Machine-learning estimates, not calculations

When SrGa4 (103) with a CoSi (100) overlayer is calculated with estimated r²SCAN+rVV10, the separation work is 2.25 J/m².
When NbRh3 (111) with a ZrB12 (111) overlayer is calculated with estimated r²SCAN+rVV10, the separation work is 5.93 J/m².
When Ti (0001) with a ThNi2 (0001) overlayer is calculated with estimated r²SCAN+rVV10, the separation work is 4.78 J/m².
We ran estimated r²SCAN+rVV10 on TaN (11-20) [P-62m] with a PtAl (110) overlayer and found that its separation work is 2.02 J/m².
We ran estimated r²SCAN+rVV10 on Ni (100) with a TiC (100) overlayer and found that its separation work is 3.59 J/m².
We ran estimated r²SCAN+rVV10 on CaZnF4 (001) with a TiAl3 (112) overlayer (remark: this method failed a lab check: work of separation) and found that its separation work is 1.14 J/m².
When AgMg(110) on Ta2Si(112) (CuAl2 structure) is calculated with estimated r²SCAN+rVV10 (remark: this method has passed no lab check, and failed one on pairs that react), the ideal work of separation (W_sep) is 2.34 J/m².
When I4/m Ti4O5(001) on I4/mmm In(001) is calculated with estimated r²SCAN+rVV10, the separation work is 1.05 J/m².
When SrMg (111) with a WC (11-20) overlayer is calculated with estimated r²SCAN+rVV10, the separation work is 2.65 J/m².
We ran estimated r²SCAN+rVV10 on hexagonal NbN (10-11) with a TiAl (001) overlayer and found that its separation work is 4.29 J/m².
We ran estimated r²SCAN+rVV10 on the interface between Cu (111) and Ta-terminated TaN (10−12) (tungsten carbide type) (remark: this method has passed no lab check, and failed one on pairs that react) and found that its ideal work of separation (W_sep) is 3.73 J/m².
When Hf2Si (001) with a Co2FeSi (110) overlayer is calculated with estimated r²SCAN+rVV10, the separation work is 4.54 J/m².